Machine-learning estimates, not calculations

formula; functional; remark; result
CsCl-type NdCd(100) on top of hexagonal La(0001); ML-estimated r2SCAN+rVV10; -; work of interfacial separation 1.87 J m⁻²
hexagonal WS₂(0001) on top of rhombohedral SrCN₂(011̄2); ML-estimated r2SCAN+rVV10; -; work of interfacial separation 0.38 J m⁻²
rhombohedral Bi₄Se₃(0001) on top of monoclinic MoO₂(100); ML-estimated r2SCAN+rVV10; -; work of interfacial separation 0.57 J m⁻²
tetragonal Nb₃Si(100) on top of C15 YRh₂(100); ML-estimated r2SCAN+rVV10; -; work of interfacial separation 4.39 J m⁻²
AlB2-type YSi₂(101̄0) on top of tetragonal Ti₄O₅(100); ML-estimated r2SCAN+rVV10; -; work of interfacial separation 1.89 J m⁻²
tetragonal FePt(100) on top of orthorhombic YFeO₃(100); ML-estimated r2SCAN+rVV10; this method failed a lab check: work of separation; work of interfacial separation 2.35 J m⁻²
cubic ZrRh₃(111) on top of hexagonal CrSb(0001); ML-estimated r2SCAN+rVV10; -; work of interfacial separation 3.21 J m⁻²
Pt(111) in contact with scheelite-structured HfGeO₄(112); ML-estimated r2SCAN+rVV10; this method failed a lab check: a work of adhesion's change between two substrates; work of separation (WoS) 1.48 J m⁻²
I41md TaAs(001) on Pm-3m CoGa(110); ML-estimated r2SCAN+rVV10; -; work of interfacial separation 4.37 J m⁻²
rhombohedral Bi₂Se₃(0001) on top of β-YSF(0001); ML-estimated r2SCAN+rVV10; -; work of interfacial separation 0.28 J m⁻²
Fe(110) on Si3N4(10−10) (β-silicon nitride structure); ML-estimated r2SCAN+rVV10; this method failed its lab check; work of separation (WoS) 3.14 J m⁻²
cubic LaPb₃(110) on top of monoclinic BiSe₂(100); ML-estimated r2SCAN+rVV10; this method failed a lab check: work of separation; work of interfacial separation 1.31 J m⁻²
P-3m1 Ta2C(10-10) on Pbca HfO2(010); ML-estimated r2SCAN+rVV10; this method failed a lab check: work of separation; work of interfacial separation 2.91 J m⁻²
Im-3 IrAs3(100) on P-4m2 InGaAs2(001) [zincblende (100)]; ML-estimated r2SCAN+rVV10; -; work of interfacial separation 1.18 J m⁻²
bcc Nb(110) on top of body-centered tetragonal In(101); ML-estimated r2SCAN+rVV10; -; work of interfacial separation 2.71 J m⁻²
cubic Sc₃InN(110) on top of hexagonal Pd₂Si(112̄1); ML-estimated r2SCAN+rVV10; -; work of interfacial separation 2.68 J m⁻²
L12 HfIr₃(100) on top of tetragonal SrS₂(112); ML-estimated r2SCAN+rVV10; this method failed a lab check: work of separation; work of interfacial separation 2.79 J m⁻²
monoclinic TaTe₂(201̄) on top of hexagonal Ho(0001); ML-estimated r2SCAN+rVV10; -; work of interfacial separation 2 J m⁻²
CrB-type NiB(010) on top of cubic ZnS(110); ML-estimated r2SCAN+rVV10; this method failed a lab check: work of separation; work of interfacial separation 0.94 J m⁻²
tetragonal AlGaAs₂(112) [zincblende (110)] on top of cubic RuSi(110); ML-estimated r2SCAN+rVV10; -; work of interfacial separation 2 J m⁻²
hexagonal MnBi(101̄0) on top of tetragonal CuInSe₂(101); ML-estimated r2SCAN+rVV10; this method failed a lab check: work of separation; work of interfacial separation 0.91 J m⁻²
cubic CdSe(110) on top of tetragonal CdZnTe₂(100) [zincblende (110)]; ML-estimated r2SCAN+rVV10; -; work of interfacial separation 0.87 J m⁻²
trigonal TiSe₂(0001) on top of tetragonal Ba₂Nb₅O₉(001); ML-estimated r2SCAN+rVV10; -; work of interfacial separation 1.3 J m⁻²
cubic SrO(100) on top of tetragonal PrOCl(001); ML-estimated r2SCAN+rVV10; -; work of interfacial separation 0.29 J m⁻²